# A fitted model's guesses

[ML-DD-RSH-CAM with spin-orbit coupling] RaBiZnF₇ in P2₁/c: estimated bandgap energy = 8.55 eV